Estimates, from a fitted model

# ML-estimated melting point [kelvin]; ML-estimated heat conductivity [W/(m K)]; ML-estimated formation enthalpy [eV/atom]; ML-estimated characteristic Debye temperature [kelvin]
Ba₂B₂O₅ (Pnma): 1548 2.74 -3.1 282
ScBr3: 1009 1.70 -2.0 165
Ni₂CsF₇: 848 1.50 -2.2 252
Cs3Mo2: 626 2.78 0.31 83.4
V₂Gd (Fd-3m): 1487 10.7 0.02 216
TmCs₃Cl₆: 1115 0.68 -2.5 149
Mn₉Ca₁₀Sb₉: 1554 3.61 -0.73 260
LiGa₀.₁In₀.₉Te₂: 950 2.61 -0.69 177
Ir₀.₇₈Cu₀.₂₂O₂: 1487 27.6 -0.76 402
Al₉Pt₈Hf₂₆: 2060 10.6 -0.69 263
RhC₆: 1648 47.8 0.26 639
GaKS₂: 1174 2.77 -1.3 249
SrSc: 1159 20.3 0.01 209
Ba₈As₆Se₆S₁₇: 1107 0.87 -1.2 207
LiSCN: 554 3.89 -0.39 246
Ta₃In (P6₃/mmc): 2133 11.6 -0.03 209